Ba8 Br8 Cl12 Na1 Tb1 [C2/m, No. 12] was studied in ML-r2SCAN and r2SCAN+rVV10, where its low-frequency dielectric constant equals 7.7. a film of Y₃Os on amorphous ZrO₂, with 4.5 O/nm² at the interface was studied in ML-r2SCAN (remark: a learned potential made the glass; this method failed a lab check), where its EWF equals 3.48 eV.